Estimates for ideal, clean interfaces

Calculations on niobium diarsenide (001)/niobium tetratelluride (111) with estimated r2SCAN+rVV10 yield a separation work of 2 J/m^2. Calculations on copper(100)/thorium(111) with estimated r2SCAN+rVV10 yield a separation work of 3 J/m^2. Calculations on LaCu2(10-11)/zinc germanium nitride (100) with estimated r2SCAN+rVV10 (remark: this method failed a lab check: work of separation) yield a separation work of 2.8 J/m^2. Calculations on the calcium(001)–TiO2-terminated barium titanate (001) interface with estimated r2SCAN+rVV10 (remark: this method failed a lab check: a work of adhesion's change between two substrates) yield an ideal work of separation (W_sep) of 2.6 J/m^2. Calculations on P63/mmc Ta2AlC(0001) on Fm-3m NaCl(110) with estimated r2SCAN+rVV10 (remark: this method failed a lab check: work of separation) yield a separation work of 0.7 J/m^2. Calculations on LaCuO2(01-12)/monoclinic bismuth vanadate (110) with estimated r2SCAN+rVV10 yield a separation work of 1 J/m^2. Calculations on aluminum(110)/yttrium hexaboride (111) with estimated r2SCAN+rVV10 yield a separation work of 1.3 J/m^2. Calculations on platinum(111)/molybdenum mononitride (10-10) with estimated r2SCAN+rVV10 yield a separation work of 3.4 J/m^2. With estimated r2SCAN+rVV10, we obtain for P4/mmm BaNb4O6(100) on Fm-3m LiF(100) (remark: this method failed a lab check: work of separation) a separation work of 0.8 J/m^2. Calculations on CoGa(110)/Ta5Ge3(110) with estimated r2SCAN+rVV10 yield a separation work of 3.9 J/m^2. Calculations on nickel arsenide (10-11)/dititanium carbide (110) with estimated r2SCAN+rVV10 yield a separation work of 4.5 J/m^2. Calculations on the Pt3Sn(111)–Mo-terminated strontium molybdate(IV) (001) interface with estimated r2SCAN+rVV10 (remark: this method has passed no lab check, and failed one on pairs that react) yield an ideal work of separation (W_sep) of 1.9 J/m^2. With estimated r2SCAN+rVV10, we obtain for iridium(100)/YCuS2(101) (remark: this method failed a lab check: work of separation) a separation work of 2.4 J/m^2. Calculations on Na(110) on ZnO(10−10) (wurtzite structure) with estimated r2SCAN+rVV10 (remark: this method failed a lab check: a work of adhesion's change between two substrates) yield an ideal work of separation (W_sep) of 0.9 J/m^2. With estimated r2SCAN+rVV10, we obtain for Pm-3m MgPd(100) on P42/mnm MnF2(100) (remark: this method failed a lab check: work of separation) a separation work of 1.3 J/m^2. With estimated r2SCAN+rVV10, we obtain for barium orthostannate (001)/RuAl2(001) a separation work of 0.9 J/m^2. Calculations on I4/mcm Mo5Si3(100) on P4/mbm YB4(001) with estimated r2SCAN+rVV10 yield a separation work of 4 J/m^2. Calculations on Cr(110) on W-ended W2B(001) (CuAl2 structure) with estimated r2SCAN+rVV10 (remark: this method has passed no lab check, and failed one on pairs that react) yield an ideal work of separation (W_sep) of 5.6 J/m^2. With estimated r2SCAN+rVV10, we obtain for zirconium ditelluride (0001)/magnesium fluoride (101) (remark: this method failed a lab check: work of separation) a separation work of 0.2 J/m^2. Calculations on the osmium(0001)–zirconium nitride (001) interface with estimated r2SCAN+rVV10 (remark: this method has passed no lab check, and failed one on pairs that react) yield an ideal work of separation (W_sep) of 3.2 J/m^2. Calculations on V3B4(001)/copper dialuminide (101) with estimated r2SCAN+rVV10 yield a separation work of 4 J/m^2. Calculations on osmium(0001)/TlAgTe(100) with estimated r2SCAN+rVV10 (remark: this method failed a lab check: work of separation) yield a separation work of 1.6 J/m^2. With estimated r2SCAN+rVV10, we obtain for Fm-3m TiC(100) on P-62m CaAgAs(10-10) (remark: this method failed a lab check: work of separation) a separation work of 1.4 J/m^2. Calculations on iron palladium (101)/Co2FeAl(111) with estimated r2SCAN+rVV10 yield a separation work of 3.9 J/m^2. Calculations on pentaniobium trisilicide (110)/lithium(100) with estimated r2SCAN+rVV10 yield a separation work of 2.3 J/m^2. Calculations on the zirconium(0001)–titanium carbide (110) interface with estimated r2SCAN+rVV10 (remark: this method has passed no lab check, and failed one on pairs that react) yield an ideal work of separation (W_sep) of 5 J/m^2. With estimated r2SCAN+rVV10, we obtain for Ca(111) on CaSnO3(001) (orthorhombic perovskite structure) (remark: this method failed a lab check: a work of adhesion's change between two substrates) an ideal work of separation (W_sep) of 3.2 J/m^2. Calculations on nickel(111)/calcium selenide (100) with estimated r2SCAN+rVV10 (remark: this method failed a lab check: work of separation) yield a separation work of 1.3 J/m^2. With estimated r2SCAN+rVV10, we obtain for titanium aluminide (101)/TiIr3(110) a separation work of 5.1 J/m^2. With estimated r2SCAN+rVV10, we obtain for zinc telluride (111)A/gold(III) oxide (110) a separation work of 2.2 J/m^2. Calculations on titanium aluminide (110)/LaAsTe(001) with estimated r2SCAN+rVV10 (remark: this method failed a lab check: work of separation) yield a separation work of 1.5 J/m^2. With estimated r2SCAN+rVV10, we obtain for lead fluorobromide (001)/HgCdTe2(001) [zincblende (100)] a separation work of 0.2 J/m^2.